Compound & Symmetry & System & Theory & Energy of formation [eV] \\
\hline
cubic Mg$_3$Zr$_3$C & Fd-3m & neutral vacant Mg site, Mg-rich & ML-r²SCAN & 1.51 \\
orthorhombic MnRbP & Immm & neutral vacant Mn site, Mn-rich & ML-r²SCAN & 2.01 \\